ML estimates for real and hypothetical materials

With ML-DFT (r2SCAN), we obtain for Rb₂BeGeS₄ (P6₃mc, hexagonal) a heat of formation of -1.10 eV atom⁻¹. With ML-hybrid DFT (HSE06), we obtain for Sm₃Co₄Ni₂B₆ (I4/mmm, tetragonal) (remark: 4f levels left out) a predicted band gap of 0.00 eV. With ML-HSE06 on a learned potential's paths, we obtain for migration of the Li vacancy in NaLiCdBr₄ (Imma, orthorhombic) (ion charge: 1, path: the easiest) a diffusion energy barrier of 0.20 eV. With ML-DFT (r2SCAN), we obtain for the BiTa/a-ZrO₂ interface (remark: a learned potential made the glass; this method failed a lab check) a gate electrode EWF of 4.28 eV. With ML-r²SCAN+rVV10 with HSE06 band edges, we obtain for Fm-3m CoSi2(111) on F-43m GaSb(100), fit 2 (remark: this method failed a lab check) a barrier height ΦBn of 0.59 eV. With ML-DFT (r2SCAN), we obtain for the Ni₃Ru/a-Al₂O₃ interface (remark: a learned potential made the glass) an unrelaxed work of separation of 1.57 J/m2. With ML-DFT (r2SCAN), we obtain for a Ti₅Sn₃/Ge(111) stack an interfacial energy per unit area (γ_int) of 0.04 J/m2. Calculations on crystalline Ta3V on amorphous HfO2 with 7 O/nm² between them with ML-DFT (r2SCAN) (remark: a learned potential made the glass) yield an unrelaxed work of separation of 2.70 J/m2. With ML-r²SCAN+U, we obtain for ScPuO₃ (Pnma, orthorhombic) an electron effective mass of 9.1 m0. Calculations on GaPO₃S (P1, triclinic) with ML-hybrid DFT (HSE06) yield a predicted band gap of 5.32 eV. With ML-r²SCAN+rVV10, we obtain for amorphous Ge47Mg53 at 2.106 g/cm³ (remark: a learned potential made the glass) a formation energy per atom of 0.02 eV atom⁻¹. With ML-r²SCAN+rVV10 with HSE06 band edges, we obtain for Se on Ge's site in Ba3GeTeSe3 (P212121) (remark: further charges may be stable) a (0/1-) acceptor level above the valence band of 1.25 eV. With ML-r²SCAN+rVV10, we obtain for the Mg₂Si(111)/AsS₂(100) interface (remark: this method failed a lab check) an ideal work of separation of 0.80 J/m2. Calculations on Ba₆V₃Sb₅O₂₆ (P6₃cm, hexagonal) with ML-DFT (r2SCAN) yield a heat of formation of -2.46 eV atom⁻¹. With ML-r²SCAN+rVV10 on a learned potential's paths, we obtain for migration of the F vacancy in AlCdGaF₈ (P31m, trigonal) (ion charge: -1, path: the easiest) a diffusion energy barrier of 0.50 eV. Calculations on MgSn₂Te₃ (Fddd, orthorhombic) with ML-hybrid DFT (HSE06) yield a predicted band gap of 0.47 eV. With ML-r²SCAN+rVV10 with HSE06 band edges, we obtain for the Mo(110)/monolayer PdSe₂ junction (remark: this method failed a lab check) a barrier height ΦBn of 1.12 eV. Calculations on a-SiO₂/a-HfO₂ (P oxide layer, 3.6×10¹⁴ cations cm⁻²) with ML-DFT (r2SCAN) (remark: a learned potential made the glass; this method failed a lab check; the HfO2 is largely crystalline) yield a threshold-voltage change (ΔVTH) of -0.478 V. With ML-DFT (r2SCAN), we obtain for ZrFCo (P6₃/mmc, hexagonal) a resistivity ρ at 300 K of 86 μΩ-cm. With ML-r²SCAN+rVV10, we obtain for Ca6Zr3Ni2Te4Se8 (R3) a predicted band gap of 0.55 eV. Calculations on V_{Ag}× in Cs₅AgP₂ (P6₃/mmc, hexagonal) (under silver-rich conditions) with ML-DFT (r2SCAN) yield a defect formation energy of 1.24 eV. Calculations on Sr₂In₂O₅ (Pbcm, orthorhombic) with ML-hybrid DFT (HSE06) yield a high-frequency relative permittivity of 3.73. Calculations on CuInS₄Cl₄ (P4̄2m, tetragonal) with ML-r²SCAN+rVV10 yield a valence-band hole effective mass of 8.1 m0. With ML-DFT (r2SCAN), we obtain for Zr₅TaSb₂ (I4/mcm, tetragonal) a K0 of 120 GPa.